Estimated by a model fitted to DFT

ML-predicted HSE06 predicts that Ag on Hf's site next to N on O's site in HfO2 [Pca21] (remark: shallow levels aren't counted) has a transition level above valence band (-2/-3) of 2.72 eV.